Machine-learning estimates, not calculations

Task: estimate the estimated r2SCAN+rVV10 result for the Sr2Ru3O10(10-1)/AgGaS2(101) interface (remark: this method failed a lab check: work of separation).
Answer: W_sep 1.23 J m⁻²

Task: estimate the estimated r2SCAN+rVV10 result for the Cu(100)/Pt2Si(112) interface.
Answer: W_sep 3.18 J m⁻²

Q: What does estimated r2SCAN+rVV10 give for the Cu2SiS3(010)/Ge2ON2(110) interface?
A: The W_sep is 1.3 J m⁻².

Task: estimate the estimated r2SCAN+rVV10 result for the VIr3(111)/RuAl(111) interface.
Answer: W_sep 4.74 J m⁻²

Q: What does estimated r2SCAN+rVV10 give for the Cu2CdSiSe4(010)/Bi2O2Se(101) interface?
A: The W_sep is 0.39 J m⁻².

Q: What does estimated r2SCAN+rVV10 give for the SnTe(110)/Sr2PdO3(001) interface?
A: The W_sep is 0.44 J m⁻².

Q: What does estimated r2SCAN+rVV10 give for the CaBr2(010)/BaS3(100) interface?
A: The W_sep is 0.8 J m⁻².

Q: What does estimated r2SCAN+rVV10 give for P4/mmm FePt(001) on Fm-3m Pt(100)?
A: The W_sep is 6.5 J m⁻².